{"formula": "Pd14Co6Ga2CdSc12", "sg": "Cm, monoclinic", "xc": "ML-r2SCAN meta-GGA", "estimated bandgap [eV]": 0.00}